These notes report only estimates from a machine-learned model of what the named methods would give, not calculations or measurements. Some random noise has been added.

Note on substitutional Sc on the Si site neighboring substitutional Sn on the Ge site in zinc-blende Si0.5Ge0.5 (compositionally ordered alloy): E_bind (positive means attraction) for neutral pair from neutral constituents with ML-estimated hybrid DFT (HSE06) is 0.57 eV.
Applied to interstitial Cl next to interstitial Co in diamond cubic Si (Fd-3m), ML-estimated hybrid DFT (HSE06) gives the Eb for neutral pair from neutral constituents (energy cost of separating the pair) as 1.07 eV.
The binding energy of the complex (positive if bound) for neutral defects for the Pd–Sr complex (PdGe–SrSi) in zinc-blende Si0.5Ge0.5 (F-43m, No. 216, an ordered alloy), according to ML-estimated hybrid DFT (HSE06), is 2.0 eV.
The ML-estimated hybrid DFT (HSE06) data give the binding energy Eb for neutral defects (energy cost of separating the pair) for a defect pair of a Li atom occupying a Ge lattice site and a vanadium atom occupying a Ge lattice site in zinc-blende SiGe (modeled as an ordered alloy) as 1.11 eV.
If ML-estimated hybrid DFT (HSE06) is used for the C interstitial added to a single As2V defect in diamond-cubic Ge, the resulting trap binding energy (last interstitial only, all species neutral, positive if trapped) is 2.66 eV.
Checked the ML-estimated hybrid DFT (HSE06) association energy (neutral pair from neutral constituents, > 0 is attractive) for N on Ge's site next to Nb on Si's site in zinc-blende SiGe (F-43m, an ordered alloy) and got 2.61 eV.
The stepwise interstitial binding energy that ML-estimated hybrid DFT (HSE06) assigns to the complex formed when an interstitial Pd atom joins a single SV defect in diamond-cubic Ge (Fd-3m) (remark: all defects neutral) is about 3.0 eV.
Turning to an extra Mn atom between lattice sites attached to a monovacancy with four Sn substituted in its first shell in diamond cubic Si (Fd-3m) (remark: all defects neutral), the ML-estimated hybrid DFT (HSE06) interstitial trapping energy amounts to 1.9 eV.
Our ML-estimated hybrid DFT (HSE06) estimate of the binding energy of the complex (neutral pair from neutral constituents, energy cost of separating the pair) for a complex of a substitutional Mn impurity and interstitial Co in diamond cubic Si (Fd-3m, no. 227) is 1.75 eV.
This section concerns the complex formed when an extra H atom between lattice sites joins a complex of one vacancy and one Si on adjoining lattice sites in diamond-cubic Ge (Fd-3m), whose attachment energy (one extra neutral interstitial joining a neutral cluster, positive if bound) in ML-estimated hybrid DFT (HSE06) is 2.35 eV.
System: Al_{Si}–Se_{Si} in zinc blende Si0.5Ge0.5 (F-43m, No. 216, an ordered alloy); functional: ML-estimated hybrid DFT (HSE06); Eb (> 0 is attractive) for neutral pair from neutral constituents: 1.4 eV.
ML-estimated hybrid DFT (HSE06) puts the incremental interstitial binding energy for a single Hf interstitial attached to a vacancy decorated with two P on adjacent substitutional sites in diamond-cubic Ge (Fd-3m) (remark: all defects neutral) at about 3.5 eV.
For reference, the ML-estimated hybrid DFT (HSE06) binding energy (positive if they attract) (between neutral defects) for the Ti-Na pair (Ti_i–Na_Si) in diamond cubic silicon is 2.7 eV.
If ML-estimated hybrid DFT (HSE06) is used for the vacancy-dopant cluster Bi2AsV in α-Ge, the resulting total binding energy (fully separated minus clustered, neutral charge states throughout) is about 4.6 eV.
Going by ML-estimated hybrid DFT (HSE06), the total vacancy-dopant binding energy for a single SeZn2V defect in α-germanium (remark: all defects neutral) should be 4.5 eV.
Turning to one H atom in an interstitial position added to a vacant site bordered by four P in substitutional positions in diamond-cubic germanium (Fd3̄m), the ML-estimated hybrid DFT (HSE06) trapping energy (energy released when the neutral cluster binds one more neutral interstitial) amounts to about 1.8 eV.
